CaLu2O6Si (P2_1/c, no. 14) | ML-DFT-HSE06 | optical dielectric constant: 3.6
As4Ca5Cu10S16 (Cmcm, no. 63) | ML-DFT-r2SCAN | ε_elec from r2SCAN: 9
La2GdScO6 (lanthanum gadolinium scandium oxide) (I4/m, no. 87) | ML-r²SCAN and HSE06 | optical dielectric constant: 4.2
MgSr2CoO5 (magnesium strontium cobalt oxide) (I4/mcm, no. 140) | ML-DFT-HSE06 | optical dielectric constant: 4.5
AlBiO6S (P-31c, no. 163) | ML-DFT-HSE06 | optical dielectric constant: 4.1
AcBrN2Pu (P2_1/c, no. 14) | ML-DFT-r2SCAN | ε_elec from r2SCAN: 7.1
B7ClMn3O13 (P1, no. 1) | ML-r²SCAN+U and HSE06 | optical dielectric constant: 3.0
C22H20F12HgN4P2 (P-1, no. 2) | ML-DFT-HSE06 | optical dielectric constant: 2.6